Estimates, from a fitted model

ML-estimated band gap energy [eV]
HgCl₀.₉₅Br₀.₀₅ is 3.34
Fe2H4RhC5BrO2 is 2.46
CeNb0.95La0.05O4 is 3.25
TiSO is 1.18
gallium copper sulfide Ga₁.₆₅Cu₀.₂₈S₂.₇₂ is 2.56
CsYbZn₀.₉₆Mn₀.₀₄S₃ is 2.60
Li₃PtI₄.₃Cl₀.₇ is 1.63
Si0.059Ge0.926Sn0.0105Tl0.0045 is 0.66
Ho2TeS2 (P-3m1) is 2.36
S₀.₉Se₀.₁ is 2.42
GdAg3Se0.3S2.7 is 1.70
silver bismuth selenide AgBi₃Se₅ is 0.38
europium manganese sulfide EuMn₂S₂ is 0.99
Ba₂Si₃In₄Se₁₃ is 2.34
InSb0.58P0.42 is 0.42
Si₂PbO₆ is 3.37
Rb₃AsW₃O₁₃ is 3.49
iron hafnium zirconium selenide Fe₀.₁₇Hf₀.₅Zr₀.₅Se₂ is 0.52
barium bismuth sulfide Ba₄Bi₆S₁₃ is 1.24
Ba2SmIn0.97Ho0.03Se5 is 2.24
aluminum gallium antimonide Al₀.₁₈Ga₀.₈₂Sb is 0.91
Nb₈.₉Sb₀.₁MoO₂₅ is 3.19
Ba₄Sb₃S₈Cl₀.₈₅I₀.₁₅ is 2.11
MgZnSe₄Sn is 1.97
LiDy(MoO₄)₂ (Pbcn) is 3.72
Si₀.₀₄Ge₀.₉₆Ru is 0.18
AgBO₂ is 3.00
Ag0.5Na0.5BiSe2 is 0.52
calcium gallium oxide Ca₀.₉Ga₀.₁O (Fm3̄m) is 6.30
magnesium thallium selenide Mg₃Tl₂Se₄ is 2.18
barium zirconium tin selenide Ba₉Zr₃Sn₂Se₁₉ is 1.47
lanthanum mercury silver telluride LaHgAgTe₃ is 1.02